Estimated by a model fitted to DFT

Q: What does ML-r²SCAN+rVV10 give for Mo$_3$Ge(111) (Pm-3n)/SrF$_2$(111) (Fm-3m) (remark: this method failed a lab check: work of separation)?
A: The ideal work of separation (W$_{sep}$) is 1.42 J/m^2.

Q: What does ML-r²SCAN+rVV10 give for I4/mcm Cr5B3(001) on Pca21 CoAsS(100) (remark: this method failed a lab check: work of separation)?
A: The ideal work of separation (W$_{sep}$) is 3.96 J/m^2.

Task: estimate the ML-r²SCAN+rVV10 result for Sr$_2$Sn(100) (Pnma)/AlN(11-20) (P6$_3$mc).
Answer: ideal work of separation (W$_{sep}$) 1.01 J/m^2

Task: estimate the ML-r²SCAN+rVV10 result for TlI(001) (Cmcm)/SnS$_2$(0001) (P-3m1).
Answer: ideal work of separation (W$_{sep}$) 0.25 J/m^2